Estimated by a model fitted to DFT

ML-HSE06 run on 4H-SiC, first-neighbour pair formed by C at an interstitial site and substitutional Te on the Si site finished: fixed-charge binding energy for Te_Si(0) + C_i(-1) → Te_Si–C_i(-1) = 1.89 eV
surrogate HSE06 run on alpha-quartz GeO2, nitrogen atom occupying an oxygen site next to zinc substituting for germanium finished: association energy for N_O(+2) + Zn_Ge(0) → N_O–Zn_Ge(+2) = 3.51 eV
ML-estimated HSE06 run on zinc-blende ZnSe, N_Se-Sn_Zn complex finished: association energy for N_Se(-1) + Sn_Zn(0) → N_Se–Sn_Zn(-1) = 0.53 eV
estimated HSE06 run on zircon, ZrSiO4, yttrium on the zirconium site beside an arsenic atom occupying a zirconium site finished: binding energy of the neutral pair = 4.07 eV
ML-predicted HSE06 run on BN in F-43m, Zn in place of one B atom paired with a Ni interstitial finished: binding energy evaluated at mid-gap = 1.39 eV
ML-HSE06 run on bixbyite In2O3 in Ia-3, yttrium in place of one indium atom next to interstitial oxygen finished: binding energy with the Fermi level at the conduction band's bottom = 0.54 eV
ML-predicted HSE06 run on Hf0.5Zr0.5O2 in hafnia's polar orthorhombic form, with Hf and Zr in alternate (001) planes, Ta substituting for Hf directly beside a single Mg atom replacing Zr finished: neutral binding energy = 3.88 eV
ML-HSE06 run on α-quartz SiO2, Te_O-Cu_i complex finished: binding energy of the pair in charge state +3 = -0.91 eV
ML-HSE06 run on rock-salt MgO, nearest-neighbour pair of substitutional Sr on the Mg site and the Ge_Mg substitutional defect finished: equilibrium binding energy at the conduction band's bottom = 0.39 eV
ML-HSE06 run on zinc-blende ZnTe, nearest-neighbor pair of I at a Te site and As substituting for Te finished: binding energy in the neutral charge state = 2.53 eV
ML-HSE06 run on silicon, Al on Si's site next to Bi on Si's site finished: charge-conserving binding energy for Al_Si(-1) + Bi_Si(+1) → Al_Si–Bi_Si(0) = 0.67 eV
ML-HSE06 run on HfO2 in Pca21, silicon replacing an oxygen atom next to tellurium on the oxygen site finished: defect-pair binding energy for Si_O(+6) + Te_O(+2) → Si_O–Te_O(+8) = -0.51 eV
ML-HSE06 run on beta-Ga2O3 in C2/m, Ca_Ga-Mg_Ga complex finished: binding energy (positive if they attract) (Fermi level at the host's own trapped hole's level) = 0.57 eV
ML-estimated HSE06 run on wurtzite BeO, complex of Ca replacing a Be atom and a Cu atom at an interstitial site finished: energy released by the reaction Ca_Be(0) + Cu_i(-1) → Ca_Be–Cu_i(-1) = 1.05 eV
ML-predicted HSE06 run on θ-Al2O3, Ba on the Al sublattice adjacent to As at a site normally held by Al finished: binding energy at E_F = the valence band's top = -0.23 eV
ML-predicted HSE06 run on wurtzite AlN, Nb replacing an Al atom paired with a V_Al vacancy finished: binding energy (positive if they attract) (Nb_Al(0) + v_Al(-3) → Nb_Al–v_Al(-3)) = 0.73 eV
ML-HSE06 run on zinc-blende AlAs, single Ba atom replacing Al next to an empty As lattice site finished: binding energy (positive if they attract) (Ba_Al(-1) + v_As(-1) → Ba_Al–v_As(-2)) = 1.22 eV
ML-estimated HSE06 run on 2H-MoS2, complex of Ge occupying one Mo site and Hf substituting for Mo at nearest-neighbour separation finished: binding energy of the neutral pair = 0.17 eV
ML-predicted HSE06 run on alpha-GaN, substitutional B on the Ga site next to a single Lu atom replacing Ga finished: defect-pair binding energy for B_Ga(0) + Lu_Ga(0) → B_Ga–Lu_Ga(0) = 0.3 eV
ML-HSE06 run on hafnon, HfSiO4, Na_Si-F_i pair finished: pair binding energy (Na_Si(+1) + F_i(+1) → Na_Si–F_i(+2)) = 1.62 eV
ML-predicted HSE06 run on CuAu-I ordered InGaAs2 in P-4m2, nearest-neighbour configuration of C substituting for As and Zr occupying one Ga site, an ordered alloy finished: fixed-charge binding energy (q = 0) = 0.52 eV
surrogate HSE06 run on baddeleyite (ZrO2), extra, interstitial nitrogen atom beside indium substituting for zirconium finished: reaction energy gain for In_Zr(-1) + N_i(+2) → In_Zr–N_i(+1) = 0.82 eV
ML-predicted HSE06 run on β-Si3N4, single Ti atom replacing Si directly beside the Fe interstitial finished: pair binding energy at total charge 0 = 0.97 eV
surrogate HSE06 run on cubic BAs in F-43m, C on As's site next to La on B's site finished: fixed-charge binding energy for C_As(-1) + La_B(0) + h⁺ → C_As–La_B(0) = 1.19 eV